Be2La2O7Si (space group P-42_1m) was studied in ML-r²SCAN, where its maximum longitudinal piezoelectric voltage coefficient equals 23 mV m/N.
Mo2SnAs (space group P-6m2) was studied in ML-GGA-PBEsol, where its average volume per atom equals 17.7 Å3/atom.
Cu2MnSe3S (space group P21/m) was studied in ML-r2SCAN+rVV10, where its mass density equals 5.47 g/cm^3.
Within ML-r2SCAN+U, CrCuF6K (space group C2) is found to have a valence-band separation Ev1 − Ev2 within the VBM spin channel of 0.071 eV.
Within ML-r²SCAN, Bi2CuNi3Sn4 (space group P-3) is found to have a reflectance at 650 nm of 63.9 %.
Cu2S4SiSr (space group P-4) was studied in ML-r²SCAN, where its me* (DOS) equals 0.46 m0.
Within ML-r²SCAN, Ba6CoFeSi8 (space group Cmcm) is found to have a T_lum (film thickness 10 nm) of 35.9 %.
Ca2Ge4PtZn3 (space group P-4m2) was studied in ML-r²SCAN, where its E_coh per atom equals 3.41 eV/atom.
Within ML-r²SCAN, La2MgRh3 (space group P-3m1) is found to have a 400–700 nm absorption cross section per volume of a sphere in water in the small-particle limit of 14.9 μm²/μm³.
Within ML-r2SCAN+rVV10, ClNU (space group P4/nmm) is found to have a smallest intraband plasma frequency of 0.25 eV.
Within ML-r²SCAN, the (100) surface plane of Ca3N2OZn (space group P4/mmm) is found to have an energy of filled surface states above the top of the valence band of 0.152 eV.
Ti2Ni2GaBi (space group I-42d) was studied in ML-r2SCAN + spin-orbit coupling, where its SOC-induced conduction-band spin splitting equals 11.5 meV.